Y6As5WSeS2 [#99] was studied in ML-r2SCAN (remark: without LO-TO splitting), where its top zone-centre optical mode equals 278 1/cm. the junction between CdS1−xSex (x = 0.5) and ZnxMg1−xSe (x = 0.0625), coherently strained to (001)-oriented InP was studied in ML-HSE06 + spin-orbit coupling (remark: this method failed a lab check), where its VBO (first layer − the second layer) equals 0.6 eV. a two-layer Nb3I8 slab was studied in ML-r2SCAN+rVV10 (remark: this method failed a lab check), where its work of adhesion equals 0.25 J/m2. Within ML-HSE06, the cobalt vanadium oxide CoVO4 [#62] is found to have an electronic contribution to the dielectric constant of 5.6. LaTe (100) on top of CuAlSe2 (101) was studied in ML-r2SCAN+rVV10 with HSE06 band edges (remark: this method failed a lab check), where its Schottky barrier Φn equals 0.6 eV. AgMgGaTe3 [Cm] was studied in ML-r2SCAN+rVV10, where its κL (avg., isotopically pure, 300 K, r2SCAN-BTE) equals 2.1 W/(m·K). amorphous Sb60Pb34Zr6 oxide was studied in ML-r2SCAN (remark: a learned potential made the glass), where its static relative permittivity εr equals 17. the magnesium zirconium oxide Mg3Zr2O7 [#68] was studied in ML-r2SCAN, where its mh equals 2.1 m₀. Zn3CuO [Pm-3m] was studied in ML-r2SCAN, where its shear modulus equals 40 GPa. Hf2Zr3Ge5 [Cmcm] was studied in ML-r2SCAN+rVV10, where its shear modulus equals 72 GPa. Within ML-GW (G0W0@r2SCAN), Ho2Si2O7 [#12] (remark: 4f levels left out) is found to have an estimated bandgap energy of 7.7 eV. The (01-12) facet of manganese(III) fluoride [#148] was studied in ML-r2SCAN+U, where its γ_surf equals 0.4 J/m2. amorphous germanium-arsenic-selenium (6 at.% Ge, 16 at.% As and 78 at.% Se) was studied in an ML model of a learned potential, where its specific mass equals 4.1 g/cm³. Ba3PS [#11] was studied in ML-HSE06, where its estimated bandgap energy equals 0.0 eV. the junction between InxGa1−xAs (x = 0.3125) and Al0.125Ga0.875As0.25P0.75, coherently strained to (110)-oriented MgS0.5Se0.5 was studied in ML-HSE06 + spin-orbit coupling (remark: this method failed a lab check), where its VBO (first layer − the second layer) equals 0.3 eV. Within ML-r2SCAN+rVV10, RbAlP2S7 [#5] is found to have a mh of 2.1 m₀. P63/mmc Hf(10-11) on Fm-3m SrSe(100) was studied in ML-r2SCAN+rVV10 with HSE06 band edges (remark: this method failed a lab check), where its Schottky barrier Φn equals 0.2 eV. Within ML-HSE06, the (22-1) facet of magnesium tetraphosphide [#14] (from the bulk band edges) is found to have a VBM depth below vacuum of 5.3 eV. Pnma PtSi(101) on R-3m Bi2Te3(0001) was studied in ML-r2SCAN+rVV10 with HSE06 band edges (remark: this method failed a lab check), where its Schottky barrier Φn equals -0.7 eV. Within ML-r2SCAN+D3, amorphous silicon-arsenic-selenium (63 at.% Si, 11 at.% As and 26 at.% Se) (remark: a learned potential made the glass) is found to have an estimated Eg excluding tail states of 1.7 eV. a 3C-SiC channel with an a-Mg2Y2O5 dielectric was studied in ML-r2SCAN with hybrid band edges (remark: a learned potential made the glass; this method failed a lab check), where its CBO (insulator relative to the semiconductor) equals 2.7 eV. Within ML-r2SCAN, a solid solution of iodine in silver at a temperature of 550 K is found to have a grain boundary segregation free energy of -0.6 eV. Within ML-r2SCAN+rVV10 with HSE06 band edges, AuZn (110) on top of trigonal SiO2 (10-10) (remark: this method failed a lab check) is found to have a Schottky barrier Φn of 3.9 eV. Within ML-r2SCAN+U, with HSE06's ε∞, Sr3Fe3TaTi2O14 [#33] is found to have an εs of 30.